# Approximate values from a learned model for real and hypothetical materials (not simulated directly)

[ML-r2SCAN+rVV10] Cu3Au (111) on a B-terminated Ta2B (001) substrate (remark: this method failed a lab check): ideal work of separation = 3.50 J/m²
[ML-r2SCAN with HSE06 band edges] Aurivillius-phase SrBi2Nb2O9 in Cmc2_1, point defect Au_O, growth conditions giving the lowest defect formation energy (remark: further charges may be stable): midgap formation energy = 2.28 eV
[an ML model of a dielectric-dependent hybrid + SOC] junction between PbGeO3 and LaAlO3 (substrate: NaSbO3(001)) (remark: this method failed a lab check): valence band offset Ev(PbGeO3) − Ev(LaAlO3) = 0.85 eV
[ML-DFT (r2SCAN)] LuOF (01-15) in R-3m: E_vac − E_VBM = 6.69 eV
[ML-r2SCAN+rVV10] In2S3 in Cc, (110) surface: γ_surf = 0.57 J/m²
[ML-r2SCAN+rVV10 with HSE06 band edges] Re (0001) on a WO3 (−101) substrate: n-type barrier height = 0.04 eV
[an ML model of the study of a defect (r2SCAN, against HSE06's band edges)] SrSc6Ta6O26 in Pca21, Nb on Ta's site (remark: further charges may be stable): defect formation energy E_f (EF at midgap, most favorable chemical potentials) = 0.41 eV
[ML-DFT (r2SCAN)] La2AgIn3 (11-20) in P3m1: work function = 3.66 eV
[ML-r2SCAN+rVV10] 1T-Nb2CS2 bilayer (remark: this method failed a lab check): W_sep = 0.393 J/m²
[ML-r2SCAN+rVV10] Mn5GeSe6 in C2/m: hole effective mass = 0.47 mₑ
[ML-vdW-DF3-opt2] GaCr3VTe8 in Cm: ΔEf = -0.17 eV/atom
[ML-r2SCAN+rVV10] MgCd5Si3As6P2 in R3: hole effective mass = 0.47 mₑ
[ML-DFT (r2SCAN)] SrAu3Al2 in C2/m: ΔEf = -0.61 eV/atom
[ML-DFT (r2SCAN)] ZrMo2/AlN (0001) interface: interfacial energy = 1.77 J/m²
[ML-r2SCAN+rVV10] WS2 monolayer in contact with Cr (110): energy per unit area to separate the interface into unrelaxed slabs = 1.73 J/m²
[ML-DFT (r2SCAN)] NaMnF6 (010) in P-1: E_vac − E_VBM = 9.05 eV